Si0.8125Ge0.0625Sn0.125/Ge on Si0.75Ge0.25(110); ML-HSE06 + SOC (remark: this method failed a lab check); valence band offset (Si0.8125Ge0.0625Sn0.125 relative to Ge): -0.50 eV
Ge0.875Sn0.125/Si0.78125Ge0.21875 on Ge(001); ML-HSE06 + SOC (remark: this method failed a lab check); valence band offset (Ge0.875Sn0.125 relative to Si0.78125Ge0.21875): 0.68 eV
junction between In0.9375Ga0.0625P and InAs0.125P0.875, coherently strained to (001)-oriented GaSb; ML-HSE06 + SOC (remark: this method failed a lab check); valence band offset (In0.9375Ga0.0625P relative to InAs0.125P0.875): -0.01 eV
junction between Ge and Si0.59375Ge0.40625, coherently strained to (110)-oriented In0.125Ga0.875As; ML-HSE06 + SOC (remark: this method failed a lab check); valence band offset (Ge relative to Si0.59375Ge0.40625): 0.35 eV
junction between In0.9375Ga0.0625P and In0.1875Al0.1875Ga0.625As, coherently strained to (001)-oriented GaAs; ML-HSE06 + SOC (remark: this method failed a lab check); valence band offset (In0.9375Ga0.0625P relative to In0.1875Al0.1875Ga0.625As): -0.29 eV
junction between Si0.625Ge0.375 and GaSb, coherently strained to (001)-oriented Al0.25Ga0.75Sb; ML-HSE06 + SOC (remark: this method failed a lab check); valence band offset (Si0.625Ge0.375 relative to GaSb): -0.06 eV
junction between In0.5Al0.125Ga0.375As and In0.25Al0.75As0.6875Sb0.3125, coherently strained to (110)-oriented InP; ML-HSE06 + SOC (remark: this method failed a lab check); valence band offset (In0.5Al0.125Ga0.375As relative to In0.25Al0.75As0.6875Sb0.3125): -0.08 eV
junction between In0.9375Ga0.0625P and AlAs0.4375Sb0.5625, coherently strained to (110)-oriented InP; ML-HSE06 + SOC (remark: this method failed a lab check); valence band offset (In0.9375Ga0.0625P relative to AlAs0.4375Sb0.5625): -0.52 eV
GaAs0.1875P0.8125/In0.625Al0.375P on GaAs(001); ML-HSE06 + SOC (remark: this method failed a lab check); valence band offset (GaAs0.1875P0.8125 relative to In0.625Al0.375P): 0.39 eV
junction between AlAs0.5625P0.4375 and Al0.6875Ga0.3125As, coherently strained to (001)-oriented GaAs; ML-HSE06 + SOC (remark: this method failed a lab check); valence band offset (AlAs0.5625P0.4375 relative to Al0.6875Ga0.3125As): -0.34 eV
junction between Zn0.5Cd0.5S and In0.4375Ga0.5625P, coherently strained to (001)-oriented In0.125Al0.875As; ML-HSE06 + SOC (remark: this method failed a lab check); valence band offset (Zn0.5Cd0.5S relative to In0.4375Ga0.5625P): -0.98 eV
junction between In0.25Al0.75P and Al0.75Ga0.25P, coherently strained to (001)-oriented GaAs; ML-HSE06 + SOC (remark: this method failed a lab check); valence band offset (In0.25Al0.75P relative to Al0.75Ga0.25P): -0.09 eV
junction between Si0.875Sn0.125 and Si0.6875Ge0.3125, coherently strained to (001)-oriented Si; ML-HSE06 + SOC (remark: this method failed a lab check); valence band offset (Si0.875Sn0.125 relative to Si0.6875Ge0.3125): 0.18 eV
junction between In0.375Al0.625As0.6875P0.3125 and In0.125Al0.875As, coherently strained to (001)-oriented GaAs; ML-HSE06 + SOC (remark: this method failed a lab check); valence band offset (In0.375Al0.625As0.6875P0.3125 relative to In0.125Al0.875As): 0.06 eV
junction between In0.125Al0.125Ga0.75N and GaN, coherently strained to (0001)-oriented AlN; ML-HSE06 + SOC (remark: this method failed a lab check); valence band offset (In0.125Al0.125Ga0.75N relative to GaN): 0.11 eV
junction between GaSb and In0.5Ga0.5As0.3125P0.6875, coherently strained to (001)-oriented GaSb; ML-HSE06 + SOC (remark: this method failed a lab check); valence band offset (GaSb relative to In0.5Ga0.5As0.3125P0.6875): 0.52 eV
junction between Si0.34375Ge0.65625 and In0.25Al0.75As0.4375P0.5625, coherently strained to (001)-oriented Si0.75Ge0.25; ML-HSE06 + SOC (remark: this method failed a lab check); valence band offset (Si0.34375Ge0.65625 relative to In0.25Al0.75As0.4375P0.5625): 0.87 eV
junction between In0.375Ga0.625Sb and In0.5625Ga0.4375P0.375Sb0.625, coherently strained to (001)-oriented In0.75Al0.25As; ML-HSE06 + SOC (remark: this method failed a lab check); valence band offset (In0.375Ga0.625Sb relative to In0.5625Ga0.4375P0.375Sb0.625): 0.39 eV
In0.5Ga0.5P/Zn0.6875Cd0.1875Mg0.125S0.75Te0.25 on Si0.25Ge0.75(001); ML-HSE06 + SOC (remark: this method failed a lab check); valence band offset (In0.5Ga0.5P relative to Zn0.6875Cd0.1875Mg0.125S0.75Te0.25): 0.26 eV
junction between Hg0.625Mg0.375S0.8125Se0.1875 and Hg0.25Mg0.75Se, coherently strained to (001)-oriented Hg0.125Mg0.875Se; ML-HSE06 + SOC (remark: this method failed a lab check); valence band offset (Hg0.625Mg0.375S0.8125Se0.1875 relative to Hg0.25Mg0.75Se): 0.08 eV
junction between GaAs and Al0.4375Ga0.5625As0.75Sb0.25, coherently strained to (001)-oriented Si0.5Ge0.5; ML-HSE06 + SOC (remark: this method failed a lab check); valence band offset (GaAs relative to Al0.4375Ga0.5625As0.75Sb0.25): -0.19 eV
junction between Al0.25Ga0.75P and Al0.5625Ga0.4375P, coherently strained to (001)-oriented AlAs0.3125P0.6875; ML-HSE06 + SOC (remark: this method failed a lab check); valence band offset (Al0.25Ga0.75P relative to Al0.5625Ga0.4375P): 0.20 eV
junction between In0.8125Al0.1875Sb and In0.0625Al0.4375Ga0.5Sb, coherently strained to (001)-oriented GaSb; ML-HSE06 + SOC (remark: this method failed a lab check); valence band offset (In0.8125Al0.1875Sb relative to In0.0625Al0.4375Ga0.5Sb): 0.33 eV
junction between Al0.25Ga0.75P and In0.3125Al0.6875As, coherently strained to (001)-oriented GaP; ML-HSE06 + SOC (remark: this method failed a lab check); valence band offset (Al0.25Ga0.75P relative to In0.3125Al0.6875As): -0.60 eV
junction between GaAs0.75P0.25 and Si0.09375Ge0.90625, coherently strained to (001)-oriented In0.25Al0.75As; ML-HSE06 + SOC (remark: this method failed a lab check); valence band offset (GaAs0.75P0.25 relative to Si0.09375Ge0.90625): -0.53 eV
junction between In0.125Al0.875As and In0.6875Ga0.3125As0.1875P0.8125, coherently strained to (001)-oriented InP; ML-HSE06 + SOC (remark: this method failed a lab check); valence band offset (In0.125Al0.875As relative to In0.6875Ga0.3125As0.1875P0.8125): -0.07 eV
junction between Zn0.125Cd0.1875Mg0.6875S and Al0.375Ga0.625As0.375Sb0.625, coherently strained to (110)-oriented InP; ML-HSE06 + SOC (remark: this method failed a lab check); valence band offset (Zn0.125Cd0.1875Mg0.6875S relative to Al0.375Ga0.625As0.375Sb0.625): -2.29 eV
Hg0.1875Zn0.8125S0.125Te0.875/MgS on Zn0.3125Cd0.6875S(001); ML-HSE06 + SOC (remark: this method failed a lab check); valence band offset (Hg0.1875Zn0.8125S0.125Te0.875 relative to MgS): 2.54 eV
junction between Zn0.25Cd0.3125Mg0.4375S and Al0.375Ga0.625P, coherently strained to (001)-oriented GaAs; ML-HSE06 + SOC (remark: this method failed a lab check); valence band offset (Zn0.25Cd0.3125Mg0.4375S relative to Al0.375Ga0.625P): -1.41 eV
junction between In0.75Ga0.25As and Al0.25Ga0.75As0.625Sb0.375, coherently strained to (001)-oriented InAs; ML-HSE06 + SOC (remark: this method failed a lab check); valence band offset (In0.75Ga0.25As relative to Al0.25Ga0.75As0.625Sb0.375): -0.27 eV
junction between Si0.25Ge0.625Sn0.125 and Si0.25Ge0.75, coherently strained to (001)-oriented Ge; ML-HSE06 + SOC (remark: this method failed a lab check); valence band offset (Si0.25Ge0.625Sn0.125 relative to Si0.25Ge0.75): 0.18 eV
junction between GaAs0.5Sb0.5 and In0.25Al0.375Ga0.375As0.75P0.25, coherently strained to (001)-oriented GaAs; ML-HSE06 + SOC (remark: this method failed a lab check); valence band offset (GaAs0.5Sb0.5 relative to In0.25Al0.375Ga0.375As0.75P0.25): 0.89 eV